Calculated results with some random noise added

approximate HSE06 gives the V_O-V_O complex in sinoite (Si2N2O) a binding energy of the -1 complex of 0.69 eV.
approximate HSE06 gives the first-neighbour pair formed by a single Mo atom replacing W and P occupying one Se site in 2H-WSe2 a neutral complex dissociation energy of 0.14 eV.
approximate HSE06 gives Mg in place of one Al atom paired with Zn at an Al site in wurtzite AlN a (+1/0) level measured from the valence band maximum of -0.38 eV.
approximate HSE06 gives the C_N-C_N complex in wurtzite GaN (P63mc) a binding energy (positive if they attract) (C_N(-1) + C_N(0) → C_N–C_N(-1)) of 0.96 eV.
approximate HSE06 gives a nearest-neighbor pair of a Si atom occupying an Y site and F in place of one O atom in bixbyite Y2O3 a binding energy of the +3 complex of -0.3 eV.
approximate r2SCAN gives Al(C) diffusing via V(C) in the -2 charge state in C (Fd-3m) (diamond-cubic, unpaired electrons: 1) (remark: The r2SCAN search in the smaller supercell gave a path whose top lies 0.2 eV above this path's highest saddle in that same cell) a long-range migration barrier (in all three dimensions) of 7.29 eV.
approximate HSE06 predicts that interstitial N in monoclinic HfO2 (remark: N_i can rearrange into a lower defect) has a distance of the 0/-1 level below the conduction band of 3.13 eV.
approximate HSE06 gives the H interstitial with a vacancy left by a missing Ti atom as its nearest neighbour in antiferrodistortive SrTiO3 (remark: sensitive to the host's soft mode; the perfect host can distort, which the reference lacks; the host may rearrange around v_Ti–H_i(+1)) a (+1/-3) level measured from the valence band maximum of 1.43 eV.
approximate HSE06 gives substitutional C on the Si site in the first coordination shell of the N monovacancy in β-Si3N4 (P63/m) (remark: C_Si–v_N can rearrange into a lower defect) a defect-pair binding energy for C_Si(0) + v_N(-1) → C_Si–v_N(-1) of 2.25 eV.
approximate r2SCAN predicts that Br(i) in the -1 charge state in In0.5Ga0.5As, with In and Ga in alternate (001) planes (the real alloy is mostly random) has a hopping barrier for long-range diffusion (within the (0 0 1) plane) of 1.13 eV.
approximate HSE06 predicts that a nearest-neighbor pair of Na substituting for Zn and substitutional Ag on the Zn sublattice in wurtzite ZnO (P63mc) (remark: a level of Na_Zn may be missing) has a binding energy (attraction positive) for Ag_Zn(-1) + Na_Zn(-1) → Ag_Zn–Na_Zn(-2) of -0.15 eV.
approximate HSE06 predicts that substitutional F on the O site next to Y at a site normally held by Sn in α-SnO (P4/nmm) (remark: F_O–Y_Sn(0) has rearranged away from the named sites) has a binding energy associated with F_O(+1) + Y_Sn(+1) + 2 e⁻ → F_O–Y_Sn(0) of 0.54 eV.
approximate HSE06 predicts that Al on Si's site next to Hf on Si's site in α-quartz SiO2 (P3221) has an energy of the 0/-1 transition above the valence band top of 1.63 eV.
approximate HSE06 gives the Sn_Ge-V_Si complex in SiGe, ordered as zinc blende (the real alloy is random) (remark: Sn_Ge(0) can rearrange into a lower defect) a neutral binding energy of 0.59 eV.
approximate HSE06 predicts that Ga on the Si sublattice next to one Ni atom in an interstitial position in silicon (remark: at or just beyond a band edge in HSE06) has a transition level above valence band (+1/0) of 0.08 eV.
approximate HSE06 predicts that aluminum on the lanthanum site paired with a hydrogen atom at an interstitial site in hexagonal La2O3 has a transition level above valence band (+1/-1) of 3.93 eV.
approximate r2SCAN predicts that the Mn_Pt–V_Pt complex in Pt (fcc) (remark: In r2SCAN the guest polarises the host, so that the supercell has 16 Bohr magnetons at the lowest form, and 8 at the saddle) has an activation energy for migration (in all three dimensions) of 1.24 eV.
approximate HSE06 predicts that Ti occupying one Hf site immediately neighbouring a single B atom replacing Si in hafnon (HfSiO4) has a binding energy when E_F lies at the conduction band's bottom of -0.63 eV.
approximate HSE06 gives the C-on-O substitution next to C at a site normally held by O in monoclinic ZrO2 (P21/c) (remark: C_O–C_O(+6) may not be converged; a level of C_O–C_O may be missing) a binding energy (positive if they attract) (C_O(+3) + C_O(+3) → C_O–C_O(+6)) of 2.37 eV.
approximate r2SCAN gives the -4 state of Zn_B with a neighbouring V_B in BAs (F-43m) (zinc-blende) (remark: The guest and the vacancy have formal charges of one sign, so they may repel, and be kept together only by the definition; In r2SCAN a form with the empty site further from the guest, or the host further rearranged, lies up to 0.2 eV below the lowest compact form; The r2SCAN search in 216 sites also met a path whose top is at only about 3.1 eV) a rate-limiting migration barrier (in all three dimensions) of 3.88 eV.
approximate HSE06 predicts that N on the O sublattice in the first coordination shell of a vacancy on the O sublattice in Hf0.5Zr0.5O2 in hafnia's polar orthorhombic form, with Hf and Zr in alternate (001) planes (remark: a level of N_O–v_O may be missing) has a defect-pair binding energy for N_O(+1) + v_O(+2) → N_O–v_O(+3) of 0.76 eV.
approximate HSE06 predicts that Mg on Ga's site next to Te on P's site in zinc-blende GaP (F-43m) has a binding energy (attraction positive) for Mg_Ga(-1) + Te_P(+1) → Mg_Ga–Te_P(0) of 0.54 eV.
approximate HSE06 predicts that the -1 state of interstitial Sb atoms in ZnTe (F-43m) (zinc-blende) (remark: The final single points moved r2SCAN's barrier by +0.14 eV, so it depends on the k-points, or on which electronic state a run finds) has a hopping barrier for long-range diffusion (in all three dimensions) of 0.48 eV.
approximate HSE06 predicts that the nearest-neighbour configuration of the H_i defect and Ga substituting for As in zinc-blende GaAs (F-43m) has a pair binding energy at total charge +1 of 1.26 eV.